Rough figures, taken from calculations and perturbed at random

{"formula": "monoclinic hafnia", "sg": "P2_1/c", "case": "Ba–Zr complex (Ba_Hf–Zr_Hf)", "xc": "approximate HSE06", "remark": "the host may rearrange around Ba_Hf–Zr_Hf(+1); a lower state of Ba_Hf–Zr_Hf(+1) may be missing; the host may rearrange around Ba_Hf–Zr_Hf(0)", "transition level above valence band (+1/0) [eV]": 0.52}
{"formula": "HfZrO4 (HZO)", "sg": "Pc", "case": "La atom occupying a Hf lattice site, an ordered alloy", "xc": "approximate HSE06", "remark": "the host may rearrange around La_Hf(+1); the host may rearrange around La_Hf(+2)", "transition level above valence band (+2/+1) [eV]": 0.01}
{"formula": "theta-aluminum oxide", "case": "F–vacancy complex (F_O–V_Al)", "xc": "approximate HSE06", "transition level above valence band (+1/0) [eV]": 0.3}
{"formula": "beta-gallium(III) oxide", "sg": "C2/m", "case": "Zn–vacancy complex (Zn_Ga–V_Ga)", "xc": "approximate HSE06", "remark": "Zn_Ga–v_Ga(+1) can rearrange into a lower defect; the host may rearrange around Zn_Ga–v_Ga(+1); Zn_Ga–v_Ga can rearrange into a lower defect", "transition level above valence band (+1/0) [eV]": 1.81}
{"formula": "baddeleyite (zirconium dioxide)", "case": "Al–N complex (Al_Zr–N_O)", "xc": "approximate HSE06", "remark": "Al_Zr–N_O(+4) has rearranged away from the named sites", "transition level above valence band (+4/+3) [eV]": 1.07}
{"formula": "diamond cubic Si", "sg": "Fd-3m", "case": "Au on Si's site next to interstitial Si", "xc": "approximate HSE06", "remark": "Au_Si–Si_i(+1) has rearranged away from the named sites", "transition level above valence band (+1/-1) [eV]": 1.29}
{"formula": "hexagonal gallium(III) nitride", "case": "F–Sc complex (F_N–Sc_Ga)", "xc": "approximate HSE06", "transition level above valence band (+2/0) [eV]": 2.76}
{"formula": "4H-SiC", "sg": "P63mc", "case": "N on C's site next to interstitial O", "xc": "approximate HSE06", "transition level above valence band (+1/-1) [eV]": 1.45}